## BaLaGa3O7 (space group Cmm2)
ML-HSE06 results
predicted energy gap: 5.06 eV

## TaNbO2N2 (space group C2/m, #12)
ML-HSE06+D3 results
predicted energy gap: 3.08 eV

## Si10H10F4N3ScO (space group Cc)
ML-HSE06 results
predicted energy gap: 3.24 eV

## BaAs5Se6 (space group P-1)
ML-HSE06 results
predicted energy gap: 1.62 eV

## Ta4Mn3Se8S (space group Amm2)
ML-HSE06 results
predicted energy gap: 0.00 eV

## PbZrO4 (space group P21212, #18)
ML-HSE06 results
predicted energy gap: 2.82 eV

## Be10Si4C9 (space group Imm2, #44)
ML-HSE06 results
predicted energy gap: 1.38 eV

## ordered Cd0.25Hg0.75Se (space group P-43m, #215)
ML-GW (G₀W₀@r²SCAN) results
predicted energy gap: 0.25 eV

## Ti4GaN3 (space group P63/mmc)
ML-HSE06 results
predicted energy gap: 0.00 eV

## Li3CaGa2As13 (space group Imma, #74)
ML-HSE06+D3 results
predicted energy gap: 0.84 eV

## Cs2Ag3CeF12 (space group C2, #5)
ML-HSE06 results
predicted energy gap: 1.98 eV

## Na2SiO2(OH)2·5H2O (space group P21, #4)
ML-HSE06 results
predicted energy gap: 6.54 eV

## Mn3Zr3Sn2O16 (space group Cm, #8)
ML-HSE06 results
predicted energy gap: 3.47 eV

## InMoSbO6 (space group P-1)
ML-HSE06 results
predicted energy gap: 2.89 eV

## ZnGa2S4 (zinc gallium sulfide) (space group I-4, #82)
ML-HSE06 results
predicted energy gap: 3.55 eV

## CsYHgSe3 (space group Cmcm, #63)
ML-HSE06 results
predicted energy gap: 2.32 eV

## Sc8Zn3Ga3P2 (space group R-3, #148)
ML-HSE06 results
predicted energy gap: 0.00 eV

## MgAl2TeSe3 (space group P2/m, #10)
ML-G0W0 with spin-orbit coupling results
predicted energy gap: 2.81 eV

## Sn17H18Se3 (space group P-1, #2)
ML-HSE06 results
predicted energy gap: 1.22 eV

## Ba4Al6WO16 (space group I-43m, #217)
ML-DD-RSH-CAM with spin-orbit coupling results
predicted energy gap: 7.56 eV

## Cd5TeMoS8 (space group P21, #4)
ML-G0W0 with spin-orbit coupling results
predicted energy gap: 1.32 eV

## CsAgAs2O6 (space group P21/c, #14)
ML-HSE06 results
predicted energy gap: 3.49 eV

## CdAl10O16 (space group R3m, #160)
ML-HSE06 results
predicted energy gap: 5.46 eV

## BaPbSi2O6 (space group P21)
ML-GW (G₀W₀@HSE06) results
predicted energy gap: 6.62 eV

## Li2ZrO3 (lithium zirconium oxide) (space group Cmmm, #65)
ML-HSE06 results
predicted energy gap: 5.19 eV

## La3BiO6 (space group P21/c)
ML-HSE06 results
predicted energy gap: 3.90 eV

## Cs2BeTiO4 (space group F-43m)
ML-DD-RSH-CAM with spin-orbit coupling results
predicted energy gap: 7.82 eV

## CaMg2In3Ag3F18 (space group P42nm, #102)
ML-HSE06 results
predicted energy gap: 3.71 eV

## Sr4GeTe4S (space group R3m)
ML-HSE06+D3 results
predicted energy gap: 2.00 eV

## Sr2ZnO2Te (space group P4/mmm, #123)
ML-HSEsol results
predicted energy gap: 0.69 eV

## SnSe2Th (space group P21/m)
an ML model of an optimally tuned hybrid with spin-orbit coupling results
predicted energy gap: 0.81 eV

## Ba8Sb8O19 (space group Cm)
ML-DD-r²SCANH with spin-orbit coupling results
predicted energy gap: 2.78 eV